{"formula": "amorphous SiO2/HfO2 with a mixed-oxide dipole layer (50% Pa, 50% Ti, 3.6×10¹⁴ cations/cm²)", "xc": "ML-r2SCAN meta-GGA", "remark": "a learned potential made the glass; this method failed a lab check; the HfO2 is largely crystalline", "threshold-voltage change (ΔVTH) [V]": -0.150}
{"formula": "cesium cobalt sulfide CsCo2S2", "sg": "I4/mmm", "xc": "ML-r2SCAN meta-GGA", "estimated bandgap [eV]": 0.00}
{"formula": "Sr3Cd6Sb4N2", "sg": "P21/c", "xc": "ML-r²SCAN+rVV10", "shear modulus G [GPa]": 27.6}
{"formula": "zirconium tungsten carbide ZrWC2", "sg": "Pnma", "case": "(001) surface", "xc": "ML-r2SCAN meta-GGA", "surface energy γ [J/m²]": 2.34}
{"formula": "hexagonal CdS(10-10) covered by orthorhombic NiSi(111), fit 3", "xc": "ML-r²SCAN+rVV10 with HSE06 band edges", "remark": "this method failed a lab check", "electron barrier height [eV]": 0.41}
{"formula": "AsCdPSn", "sg": "I212121", "case": "H interstitial defect (H_i)", "xc": "ML-HSE06 hybrid DFT", "remark": "further charges may be stable", "charge-state transition level (0/+) referenced to the VBM [eV]": 0.72}
{"formula": "LiWSbO6", "sg": "Pna21", "case": "Mg on Sb's site", "xc": "ML-r²SCAN with HSE06 band edges", "remark": "further charges may be stable", "charge-state transition level (-/0) referenced to the VBM [eV]": 1.46}
{"formula": "monoclinic Y2SiO5(10-1) covered by antifluorite Rh2P(100)", "xc": "ML-r²SCAN+rVV10 with HSE06 band edges", "remark": "this method failed a lab check", "electron barrier height [eV]": 2.60}